orthorhombic Sc$_4$InSi$_4$Ge$_4$Rh (Cmc2$_1$) by ML-r²SCAN → colour CIELAB (L*) 79.2
trigonal Pt$_3$CrNb$_5$Ti$_2$ (P3m1) by ML-r²SCAN → colour CIELAB (L*) 83.3
SrCoCuMo5Pt2W3 (P3m1) by ML-r²SCAN → colour CIELAB (L*) 80.2
tetragonal MgNi$_3$Y$_2$Si$_4$ (P$\bar{4}$m2) by ML-r²SCAN → colour CIELAB (L*) 72.5
Y3BiNTe (P21/m) by ML-r2SCAN+rVV10 → colour CIELAB (L*) 63.2
BaSrAgZn (Amm2) by ML-r²SCAN → colour CIELAB (L*) 82.4
Zn5AgIn6 (Cmmm) by ML-r²SCAN → colour CIELAB (L*) 94.3
monoclinic AgLa$_6$P$_2$Se$_3$ (C2/m) by ML-r²SCAN → colour CIELAB (L*) 50.3
monoclinic InAgCa$_2$ (P2$_1$/m) by ML-r²SCAN → colour CIELAB (L*) 84.8
monoclinic ordered La$_4$Sb$_2$PSe$_{0.5}$S$_{0.5}$ (Pm) by ML-r2SCAN+rVV10 → colour CIELAB (L*) 63.1
tetragonal Al$_3$IrLa (I4mm) by ML-r²SCAN → colour CIELAB (L*) 78.9
cubic Al$_{20}$Ta$_2$Ca (Fd$\bar{3}$m) by ML-r²SCAN → colour CIELAB (L*) 85.7